## orthorhombic LaRhO3(100) with a cubic SrO(100) overlayer
ML-r²SCAN+rVV10 results
remark: this method failed a lab check
W_sep: 1.05 J/m^2

## orthorhombic InS(010) with a 3C-Ag(100) overlayer
ML-r²SCAN+rVV10 results
remark: this method failed a lab check
W_sep: 1.25 J/m^2

## orthorhombic NiSi(011) with a hexagonal Nb3S4(11-20) overlayer
ML-r²SCAN+rVV10 results
remark: this method failed a lab check
W_sep: 1.45 J/m^2

## Fm-3m BaS(100) on P63/mmc MoSe2(0001)
ML-r²SCAN+rVV10 results
remark: this method failed a lab check
W_sep: 0.36 J/m^2